{"compound": "Ba₂SrCdTe₂O₁₀", "space_group": "No. 15", "method": "ML-DFT (r2SCAN)", "estimated least direct gap slope with log volume [eV]": -6.0}
{"compound": "MgScZrN₃", "space_group": "No. 151", "method": "ML-DFT (r2SCAN)", "estimated least direct gap slope with log volume [eV]": 1.4}